These calculated values have been blurred a little, so none is exact

- monoclinic hafnium dioxide, complex formed by magnesium substituting for hafnium and magnesium substituting for hafnium: approximate HSE (remark: Mg_Hf–Mg_Hf(-4) may not be converged) pairing energy for Mg(Hf)²⁻ + Mg(Hf)²⁻ -> (Mg(Hf)-Mg(Hf))⁴⁻ (positive if bound) -0.68 eV
- 4H-silicon carbide in P6_3mc, hexagonal, complex formed by germanium substituting for silicon and the silicon vacancy: approximate HSE (remark: Ge_Si–v_Si(0) can rearrange into a lower defect; Ge_Si–v_Si can rearrange into a lower defect; v_Si can rearrange into a lower defect) pairing energy for Ge(Si)⁰ + V(Si)⁰ -> (Ge(Si)-V(Si))⁰ (positive if bound) -0.06 eV
- diamond cubic silicon in Fd-3m, cubic, complex formed by substitutional boron and substitutional boron: approximate HSE pairing energy for Fermi level in the middle of the gap (positive if bound) -0.75 eV